Estimates for ideal, clean interfaces

crystal; theory; remark; work of separation per unit area [J/m2]
Pt(111) (Fm-3m)/HfIr3(111) (Pm-3m) junction; ML-r2SCAN+rVV10; -; 5.35
TaB(010) (Cmcm)/MgGeN2(100) (Pna21) junction; ML-r2SCAN+rVV10; this method failed a lab check: work of separation; 3.46
ScVO4(110) (I41/amd)/MgTa2O6(100) (P42/mnm) junction; ML-r2SCAN+rVV10; -; 2
NbSi2(10-11) (P6222)/K2S(111) (Fm-3m) junction; ML-r2SCAN+rVV10; this method failed a lab check: work of separation; 0.58
TiIr3(110) (Pm-3m)/CuBSe2(101) (I-42d) junction; ML-r2SCAN+rVV10; this method failed a lab check: work of separation; 2.65
P4/mmm PdHg(110) on Pnma Ir2Si(001); ML-r2SCAN+rVV10; -; 2.6
Nb3Ge(100) (Pm-3n)/RbDyO2(10-14) (R-3m) junction; ML-r2SCAN+rVV10; this method failed a lab check: work of separation; 1.68
Hf2Te(001) (C2/m)/LiO(11-20) (P63/mmc) junction; ML-r2SCAN+rVV10; this method failed a lab check: work of separation; 2.13
Pm-3n W(100) on Pm-3m ScRh3(100); ML-r2SCAN+rVV10; -; 5.83
Fd-3m HfW2(100) on P4/mmm MnAl(001); ML-r2SCAN+rVV10; -; 4.81
Fm-3m Rh2P(110) on P63/mmc Mg(0001); ML-r2SCAN+rVV10; -; 2.7
LaPd3(100) (Pm-3m)/SnF3(100) (Fm-3m) junction; ML-r2SCAN+rVV10; this method failed a lab check: work of separation; 2.8
I4/mcm Mo2B(001) on Fm-3m ThO2(110); ML-r2SCAN+rVV10; this method failed a lab check: work of separation; 1.22
Au(100) (Fm-3m)/AlNbO4(110) (C2/m) junction; ML-r2SCAN+rVV10; this method failed a lab check: work of separation; 0.73
AlN(11-20) (P63mc)/ZnPtF6(01-12) (R-3) junction; ML-r2SCAN+rVV10; -; 1.71
ScB12(110) (Fm-3m)/CsBr(110) (Pm-3m) junction; ML-r2SCAN+rVV10; this method failed a lab check: work of separation; 0.73
P6222 TaGe2(0001) on F-43m CdSe(111)A; ML-r2SCAN+rVV10; this method failed a lab check: work of separation; 1.04
BaAg5(0001) (P6/mmm)/Au(100) (Fm-3m) junction; ML-r2SCAN+rVV10; -; 2.41
Sr2Ge(001) (Pnma)/SrCuAs(11-20) (P63/mmc) junction; ML-r2SCAN+rVV10; -; 0.97
LaMg(110) (Pm-3m)/Ni2In3(10-10) (P-3m1) junction; ML-r2SCAN+rVV10; -; 2.37
FeS2(100) (Pa-3)/ZnAl2Se4(100) (I-4) junction; ML-r2SCAN+rVV10; -; 0.54
Pnma GeS(100) on Immm CsS(011); ML-r2SCAN+rVV10; -; 0.26
Zr(0001) (P63/mmc)/LaLuO3(100) (Pnma) junction; ML-r2SCAN+rVV10; this method failed a lab check: work of separation; 2.18
TaSe3(001) (P21/m)/Ca(111) (Fm-3m) junction; ML-r2SCAN+rVV10; -; 2.16